# Surrogate-model predictions for possibly hypothetical materials (not first-principles results)

- Tl<sub>2</sub>KPaS<sub>4</sub> in P2/m, no. 10: ML-hybrid DFT (HSE06) estimated energy gap 1.81 eV